Properties predicted by machine learning for real and hypothetical materials.

According to ML-r2SCAN+U, Sc3Cr3V2O16 in #1 has an electron effective mass m* of 7 mₑ.
At the ML-r2SCAN level, LaAl5Ga3Co2Pt in #191 shows a ΔH_f of -0.6 eV/atom.
At the ML-HSE06 + spin-orbit coupling level, In0.3125Ga0.6875As/CdS (substrate: GaAs(001)) (remark: this method failed a lab check) shows a conduction band offset of the second layer with respect to the first layer of -0.3 eV.
At the ML-r2SCAN with HSE06 band edges level, a Fe3Si/Si(110) stack, with Se segregated at the interface (remark: this method failed a lab check) shows a Schottky barrier height for electrons of 0.3 eV.
According to ML-r2SCAN, a neutral Sn vacancy in Ti3Au4Sn4 in P-43m (Sn-rich) has a defect formation enthalpy ΔH_f of 3.1 eV.
According to ML-r2SCAN+rVV10, Sb2H8Cl3SrN in P21/c has an electron effective mass m* of 1.0 mₑ.
According to an ML model of a learned potential, S14Sb27Se59 glass has a mass density of 4.8 g/cm^3.
At the ML-r2SCAN level, Mg5Ti3Fe2Ni10O30 in #15 shows a predicted band-gap energy of 0.2 eV.
According to ML-r2SCAN with HSE06 band edges, a native Be interstitial (Be_i) in Sr2BeO3 in #44 (in the growth that favours it most) (remark: further charges may be stable) has an E_form (E_F at midgap) of 0.0 eV.
At the ML-r2SCAN level, the (110) ordered BeGe0.5Si0.5N2 surface in #31 shows a surface energy per unit area of 1.9 J/m².
At the ML-r2SCAN with HSE06 band edges level, interstitial H in Mg2V2O7 in P21/c (remark: further charges may be stable) shows a transition level ε(+/0) measured from the VBM of 2.9 eV.
According to ML-r2SCAN+rVV10, the (0001) surface of TlAl3(BO3)4 in R32 has a surface energy per unit area of 1.5 J/m².
According to ML-r2SCAN+rVV10 with HSE06 band edges, a native F interstitial (F_i) in SbPF6 in #6 (remark: further charges may be stable) has a transition level ε(0/-) measured from the VBM of 1.9 eV.
At the ML-r2SCAN level, the a-SiO2/a-HfO2 heterostructure with a ternary oxide interlayer of 75 cation% Mg and 25 cation% Bi (remark: a learned potential made the glass; this method failed a lab check; the HfO2 is largely crystalline) shows a ΔV_th of -0.52 V.
According to ML-r2SCAN, Hf10ZnW8Au in #119 has a shear modulus G of 65 GPa.
According to ML-r2SCAN with HSE06 band edges, Cr on Mg's site in MgSiO3 in C2/c (in the growth that favours it most) (remark: further charges may be stable) has an E_form (E_F at midgap) of 0.5 eV.